Surrogate-model predictions for known or invented materials:

rubidium thiocyanate (space group Pnma, orthorhombic), rubidium vacancy hopping, ion charge: 2, path: the easiest by ML-r2SCAN on a learned potential's paths => activation barrier for hopping 0.36 eV
Zn2Pd3O8 (space group C2/m, monoclinic), oxygen vacancy hopping, ion charge: -2, path: the easiest by ML-HSE06 on a learned potential's paths => activation barrier for hopping 1.23 eV
Sc2Hf2O7 (space group C2/m, monoclinic), scandium vacancy hopping, ion charge: 3, path: the easiest by ML-HSE06 on a learned potential's paths => activation barrier for hopping 1.73 eV
HfNb3Cr8 (space group P3m1, trigonal), hafnium vacancy hopping, path: the easiest by ML-r2SCAN on a learned potential's paths => activation barrier for hopping 2.25 eV
Eu4OF6 (space group P63mc, hexagonal), interstitial europium (Eu_i) diffusion, ion charge: 2, path: the easiest by ML-HSE06 on a learned potential's paths => activation barrier for hopping 1.80 eV
Ba4HfSn7O20 (space group P-1, triclinic), barium vacancy hopping, ion charge: 2, path: the easiest by ML-r2SCAN on a learned potential's paths => activation barrier for hopping 1.93 eV
Ni3CdGaGe (space group P-6m2, hexagonal), germanium vacancy hopping, path: the easiest by ML-r2SCAN on a learned potential's paths => activation barrier for hopping 1.49 eV
Al3YO6 (space group R-3), Al migration by the interstitial mechanism, charge: 3, path: the easiest by ML-r2SCAN on a learned potential's paths => activation barrier for hopping 1.60 eV